Values estimated by a neural network for known or invented materials

Q: What does ML-DFT (r2SCAN) give for Al₄Cu₃PdMg₂ in P4̄m2, tetragonal?
A: The bulk modulus B is 97 GPa.

Task: estimate the ML-r²SCAN+rVV10 result for In₂Ga₃O₁₀As in P3̄, trigonal.
Answer: bulk modulus B 148 GPa

Task: estimate the ML-r²SCAN+rVV10 result for Ga₃ScLa₁₀Te₁₀ in Cmm2, orthorhombic.
Answer: bulk modulus B 56 GPa

Task: estimate the ML-DFT (r2SCAN) result for W₁₄Ru₇Mo₁₁V₂₂ in P4/mmm, tetragonal.
Answer: bulk modulus B 270 GPa

Task: estimate the ML-DFT (r2SCAN) result for Ir₆Ni₆Zn₂Be in P2/m, monoclinic.
Answer: bulk modulus B 249 GPa

Task: estimate the ML-r²SCAN+rVV10 result for Bi₂InAuAg₂ in Cmcm, orthorhombic.
Answer: bulk modulus B 75 GPa

Task: estimate the ML-DFT (r2SCAN) result for Na5Sc5TeSe5 in C2/m.
Answer: bulk modulus B 30.6 GPa

Q: What does ML-r²SCAN+rVV10 give for NbCs₅O₄F₂ in Amm2, orthorhombic?
A: The bulk modulus B is 27.8 GPa.

Q: What does ML-DFT (r2SCAN) give for ordered Cs₀.₅Rb₀.₅PbSb in P4bm, tetragonal?
A: The bulk modulus B is 13.6 GPa.

Task: estimate the ML-DFT (PBEsol) result for Zn2CO4 in I-42d.
Answer: bulk modulus B 118 GPa

Task: estimate the ML-DFT (PBEsol) result for Hf8CN4 in P-4m2.
Answer: bulk modulus B 207 GPa

Task: estimate the ML-DFT (r2SCAN) result for Cu₆Zn₃Dy₄Ge₃Te₉S₉ in P1̄, triclinic.
Answer: bulk modulus B 54 GPa